* germanium-tellurium-selenium glass (7 at.% Ge, 9 at.% Te and 84 at.% Se): ML-r2SCAN with HSE06's shift (remark: a learned potential made the glass; this method failed a lab check) predicted optical gap E_opt from Tauc extrapolation 1.35 eV
* Sc₂CoAg₂Pt₂Au (space group P4/mmm, tetragonal): ML-r2SCAN E_f -0.61 eV per atom